Rough figures, taken from calculations and perturbed at random

[approximate HSE06 hybrid DFT] gallium mononitride, Mn-for-Ga substitution next to a Si-for-Ga substitution: binding energy (positive if they attract) (between neutral defects) = 2.44 eV